Estimates for ideal, clean interfaces

{"compound": "cubic ScPd₃(110) grown on hexagonal HfB₂(0001)", "method": "ML-predicted r2SCAN+rVV10", "work of separation [J/m²]": 5.25}
{"compound": "tetragonal Na₂HgO₂(001) grown on orthorhombic La₃TaO₇(100)", "method": "ML-predicted r2SCAN+rVV10", "work of separation [J/m²]": 0.97}
{"compound": "hexagonal Ti₂AlC(0001) grown on cubic ScPt(111)", "method": "ML-predicted r2SCAN+rVV10", "work of separation [J/m²]": 3.73}
{"compound": "hexagonal AlN(112̄0) grown on pyroxene-type BiGaO₃(001)", "method": "ML-predicted r2SCAN+rVV10", "work of separation [J/m²]": 2.63}
{"compound": "C2/m Al2O3(100) on Pnnm RuAs2(010)", "method": "ML-predicted r2SCAN+rVV10", "work of separation [J/m²]": 0.5}
{"compound": "Cd(0001)/tetragonal zirconia-type ZrO₂(001) interface", "method": "ML-predicted r2SCAN+rVV10", "remark": "this method failed a lab check: a work of adhesion's change between two substrates", "work of separation [J/m²]": 0.55}
{"compound": "cubic Nb₃Ge(100) grown on TaN(101̄1) [P6̄2m]", "method": "ML-predicted r2SCAN+rVV10", "work of separation [J/m²]": 3.87}
{"compound": "I41/amd Sn(110) on C2/m Ni3Sn4(100)", "method": "ML-predicted r2SCAN+rVV10", "work of separation [J/m²]": 2.45}
{"compound": "tetragonal Sn(110) grown on orthorhombic Sr₂Nb₂O₇(010)", "method": "ML-predicted r2SCAN+rVV10", "remark": "this method failed a lab check: work of separation", "work of separation [J/m²]": 0.34}
{"compound": "Hf(0001) on Sr-ended SrHfO3(010) (orthorhombic perovskite structure)", "method": "ML-predicted r2SCAN+rVV10", "remark": "this method failed a lab check: a work of adhesion's change between two substrates", "work of separation [J/m²]": 1.41}
{"compound": "L21 Co₂FeAl(111) grown on cubic YZn(100)", "method": "ML-predicted r2SCAN+rVV10", "work of separation [J/m²]": 3.9}
{"compound": "tetragonal Sn(110) grown on hexagonal MnBi(101̄0)", "method": "ML-predicted r2SCAN+rVV10", "work of separation [J/m²]": 1.13}
{"compound": "cubic TaC(100) grown on orthorhombic MoP₂(010)", "method": "ML-predicted r2SCAN+rVV10", "work of separation [J/m²]": 1.44}
{"compound": "fcc Co(111) grown on hexagonal TaSi₂(101̄0)", "method": "ML-predicted r2SCAN+rVV10", "work of separation [J/m²]": 4.13}
{"compound": "rhombohedral MnTiO₃(011̄2) grown on antifluorite K₂Te(111)", "method": "ML-predicted r2SCAN+rVV10", "work of separation [J/m²]": 0.46}
{"compound": "orthorhombic Pd₂B(010) grown on antifluorite Ir₂P(111)", "method": "ML-predicted r2SCAN+rVV10", "work of separation [J/m²]": 3.23}
{"compound": "hexagonal Hf(101̄1) grown on C40 NbGe₂(0001)", "method": "ML-predicted r2SCAN+rVV10", "work of separation [J/m²]": 3.95}
{"compound": "bcc Ta(111) grown on tetragonal K₂PdCl₄(100)", "method": "ML-predicted r2SCAN+rVV10", "remark": "this method failed a lab check: work of separation", "work of separation [J/m²]": 1.5}
{"compound": "monoclinic Sr₂Ru₃O₁₀(100) grown on hexagonal Nb₂GaC(0001)", "method": "ML-predicted r2SCAN+rVV10", "work of separation [J/m²]": 5.16}
{"compound": "monoclinic TiO(201̄) grown on cubic ScAuSn(100)", "method": "ML-predicted r2SCAN+rVV10", "remark": "this method failed a lab check: work of separation", "work of separation [J/m²]": 2.13}
{"compound": "cubic PtP₂(100) grown on orthorhombic In₄Se₃(010)", "method": "ML-predicted r2SCAN+rVV10", "work of separation [J/m²]": 0.66}
{"compound": "fcc Pb(100) grown on rhombohedral GeTe(112̄0)", "method": "ML-predicted r2SCAN+rVV10", "remark": "this method failed a lab check: work of separation", "work of separation [J/m²]": 0.59}
{"compound": "orthorhombic Cr₃C₂(101) grown on cubic NiMnSb(100)", "method": "ML-predicted r2SCAN+rVV10", "work of separation [J/m²]": 3.61}
{"compound": "fcc Pd(111) grown on cubic InAs(110)", "method": "ML-predicted r2SCAN+rVV10", "remark": "this method failed a lab check: work of separation", "work of separation [J/m²]": 2.3}